Q: What does ML-r²SCAN give for amorphous Mg43Zr24Ti33 (remark: a learned potential made the glass)?
A: The average coordination number is 12.

Q: What does ML-r²SCAN give for SrZn5 (P6/mmm)?
A: The stiffness coefficient c11 is 101 GPa.